# Estimates from a network trained on simulations for materials that may not exist (not simulated directly)

ScAgBaSiTe4 [C2] by ML-r²SCAN and r²SCAN+rVV10 -> low-frequency dielectric constant 18.6
LuSc3Si2Ag2O11 [P4/mmm] by ML-r2SCAN meta-GGA -> low-frequency dielectric constant 16.7
C17H16Br2N2O2Zn [P-1] by ML-r2SCAN meta-GGA -> low-frequency dielectric constant 4.26
TaCoFrO2F4 [C2] by ML-r²SCAN+U and HSE06 -> low-frequency dielectric constant 11.1
Cs2S [Fm-3m] by ML-r2SCAN meta-GGA -> low-frequency dielectric constant 7.4
ErRbS2 [R-3m] by ML-r2SCAN meta-GGA -> low-frequency dielectric constant 11.1
Co2LiP3O10 [P21/m] by ML-r²SCAN+U and HSE06 -> low-frequency dielectric constant 7.2
K2ZnSiO4 [Pc] by ML-HSE06 hybrid DFT -> low-frequency dielectric constant 7.3
OsCs2O2Br4 [I4/mmm] by ML-r²SCAN+U and HSE06 -> low-frequency dielectric constant 5.78
Ac5CrGaO10 [C2/m] by ML-r²SCAN+U, with HSE06's ε∞ -> low-frequency dielectric constant 26.2
KTiCoO6 [P312] by ML-r²SCAN and HSE06 -> low-frequency dielectric constant 14.5
Zn4Mg4TeS7 [C2] by ML-r²SCANh -> low-frequency dielectric constant 7.4